Formula  Method  Remark  Electron Schottky barrier [eV]
monolayer MoS2 on NiSi2(111)  ML-r2SCAN+rVV10 with HSE06 band edges  this method failed a lab check  0.50
ML SnS/Tl(10-10)  ML-r2SCAN+rVV10 with HSE06 band edges  this method failed a lab check  0.66
ML ZrSe2/Fe(110)  ML-r2SCAN+rVV10 with HSE06 band edges  this method failed a lab check  0.31
ML PtSe2/Ti(0001)  ML-r2SCAN+rVV10 with HSE06 band edges  this method failed a lab check  1.52
ML MoS2/Pt(111)  ML-r2SCAN+rVV10 with HSE06 band edges  this method failed a lab check  0.88
ML MoTe2/IrO2(110)  ML-r2SCAN+rVV10 with HSE06 band edges  this method failed a lab check  1.27
ML WSi2N4/NiSi2(110)  ML-r2SCAN+rVV10 with HSE06 band edges  this method failed a lab check  1.58
ML MoTe2/Tl(0001)  ML-r2SCAN+rVV10 with HSE06 band edges  this method failed a lab check  0.35
ML SnO/VSe2  ML-r2SCAN+rVV10 with HSE06 band edges  this method failed a lab check  2.77
ML TiS3/As(0001)  ML-r2SCAN+rVV10 with HSE06 band edges  this method failed a lab check  0.28
ML WSSe (Se side down)/Pd(110)  ML-r2SCAN+rVV10 with HSE06 band edges  this method failed a lab check  1.23
ML HfSe2/Pd(111)  ML-r2SCAN+rVV10 with HSE06 band edges  this method failed a lab check  0.40
monolayer SnSe on Ir(110)  ML-r2SCAN+rVV10 with HSE06 band edges  this method failed a lab check  0.58
ML BiOI/In(101)  ML-r2SCAN+rVV10 with HSE06 band edges  this method failed a lab check  -0.44
ML MoSSe (S side down)/In(101)  ML-r2SCAN+rVV10 with HSE06 band edges  this method failed a lab check  0.18
ML MoSSe (S side down)/NiTe2  ML-r2SCAN+rVV10 with HSE06 band edges  this method failed a lab check  0.40